Rough figures, taken from calculations and perturbed at random

approximate HSE06 hybrid DFT predicts that a defect pair of zirconium substituting for hafnium and a vacant oxygen site in monoclinic HfO$_{2}$ [P2$_{1}$/c, monoclinic] has a pairing energy (Zr$_{Hf}^{0}$ + Va$_{O}^{-}$ -> (Zr$_{Hf}$–Va$_{O}$)$^{-}$, energy released on pairing) of 0.58 eV.

approximate HSE06 hybrid DFT gives a defect pair of germanium substituting for zirconium and an interstitial fluorine atom in monoclinic ZrO$_{2}$ (remark: Ge_Zr–F_i(+2) can rearrange into a lower defect; Ge_Zr–F_i can rearrange into a lower defect; the host may rearrange around Ge_Zr–F_i(+2); F_i(+1) can rearrange into a lower defect; F_i can rearrange into a lower defect) a pairing energy (Ge$_{Zr}^{+}$ + F$_{i}^{+}$ -> (Ge$_{Zr}$–F$_{i}$)$^{2+}$, energy released on pairing) of 0.04 eV.

approximate HSE06 hybrid DFT predicts that a defect pair of beryllium substituting for silicon and an interstitial fluorine atom in 4H-SiC [P6$_{3}$mc, hexagonal] (remark: Be_Si–F_i can rearrange into a lower defect) has a pairing energy (neutral pair from neutral constituents, energy released on pairing) of 4.61 eV.

approximate HSE06 hybrid DFT predicts that a defect pair of boron substituting for silicon and nitrogen substituting for oxygen in α-quartz SiO$_{2}$ has a pairing energy (B$_{Si}^{-}$ + N$_{O}^{0}$ -> (B$_{Si}$–N$_{O}$)$^{-}$, energy released on pairing) of 0.9 eV.

approximate HSE06 hybrid DFT predicts that a defect pair of sulfur substituting for phosphorus and a vacant phosphorus site in zinc-blende InP (remark: the host may rearrange around S_P–v_P(0)) has a pairing energy (S$_{P}^{+}$ + Va$_{P}^{-}$ -> (S$_{P}$–Va$_{P}$)$^{0}$, energy released on pairing) of 0.23 eV.

approximate HSE06 hybrid DFT predicts that a defect pair of carbon substituting for nitrogen and manganese substituting for gallium in wurtzite GaN [P6$_{3}$mc, hexagonal] has a pairing energy (C$_{N}^{0}$ + Mn$_{Ga}^{+}$ -> (C$_{N}$–Mn$_{Ga}$)$^{+}$, energy released on pairing) of 1.52 eV.

approximate HSE06 hybrid DFT predicts that C on N's site next to Mg on Al's site in wurtzite AlN [P63mc] has a pairing energy (C$_{N}^{-}$ + Mg$_{Al}^{-}$ -> (C$_{N}$–Mg$_{Al}$)$^{2-}$, energy released on pairing) of -1.19 eV.

approximate HSE06 hybrid DFT gives a defect pair of a substitutional sulfur dopant and a substitutional antimony dopant in diamond cubic Si [Fd$\bar{3}$m, cubic] a pairing energy (Fermi energy at mid-gap, energy released on pairing) of 0.73 eV.

approximate HSE06 hybrid DFT predicts that N on O's site next to a vacancy of O in hexagonal La2O3 [P-3m1] (remark: N_O–v_O(+6) has rearranged away from the named sites; N_O–v_O(+6) may not be converged; N_O(+4) may not be converged; a level of N_O–v_O may be missing) has a pairing energy (N$_{O}^{4+}$ + Va$_{O}^{2+}$ -> (N$_{O}$–Va$_{O}$)$^{6+}$, energy released on pairing) of -0.9 eV.

approximate HSE06 hybrid DFT predicts that Si on Al's site next to Ti on Al's site in alpha-Al2O3 [R-3c] (remark: some electrons of Si_Al(-2) may be the host's own) has a pairing energy (Si$_{Al}^{2-}$ + Ti$_{Al}^{-}$ -> (Si$_{Al}$–Ti$_{Al}$)$^{3-}$, energy released on pairing) of 0.24 eV.

approximate HSE06 hybrid DFT predicts that a defect pair of a substitutional arsenic dopant and a substitutional arsenic dopant in diamond-cubic Ge has a pairing energy (As$_{Ge}^{+}$ + As$_{Ge}^{+}$ + e⁻ -> (As$_{Ge}$–As$_{Ge}$)$^{+}$, energy released on pairing) of -0.48 eV.